Within ML-DFT-r2SCAN, the (001) surface of NiPd5P (P4/mmm) is found to have a work function of 5.21 eV. Within ML-DFT-r2SCAN, LiAl2O4H (#166) is found to have an enthalpy of formation of -2.74 eV per atom.